# Estimates from a network trained on simulations

When K6SiNi5F20 (space group No. 9) is calculated with ML-r²SCAN, the magnetisation μ0M is 0.00 T.
We ran ML-r²SCAN on Sc4MoBi (space group No. 15) and found that its Weiss constant θ is 71 K.
We ran ML-r²SCAN on Bi2MnInO8 (space group No. 84) and found that its AU is 2.5.
We ran ML-r2SCAN+rVV10 on La3PdAs4 (space group No. 65) and found that its Poisson's coefficient ν is 0.31.
When Sc3MnO6 (space group No. 148) is calculated with ML-r2SCAN+U, the vibrational free energy F_vib at T = 200 K is 61 meV/atom.
We ran ML-r2SCAN+U on Ca3Cr2SiGe2O12 (space group No. 230) and found that its highest magnetic moment on any atom is 2.4 Bohr magnetons.
We ran ML-r²SCAN on La3Zn3IrAu2 (space group P-62m) and found that its C12 is 63 GPa.
We ran ML-r2SCAN+rVV10 with HSE06 band edges on Fddd VSi2(010) on Pbcn MgNb2O6(110) (remark: this method failed a lab check) and found that its hole injection barrier is 4.2 eV.